# Properties predicted by machine learning for possibly hypothetical materials (not calculations)

ML-r2SCAN+rVV10 with HSE06 band edges run on PbSe2 (lead diselenide) (C2/c, no. 15), N_Se, growth conditions most conducive to defect formation (remark: further charges may be stable) finished: formation energy (charge +1, Fermi level at VBM) = 3.58 eV
ML-r2SCAN run on Cr2 Cu1 Sb3 (I4mm, no. 107) finished: imaginary dielectric function ε2(633 nm) = 21.7
ML-r2SCAN run on Ga2PtGe4 (R-3m) finished: volume-normalised absorption cross-section of a small spherical particle in water over 400–700 nm = 11.3 μm²/μm³
ML-r2SCAN run on Al1 Li4 Mg2 Si1 (P-4m2, no. 115) finished: elastic stiffness C33 = 78 GPa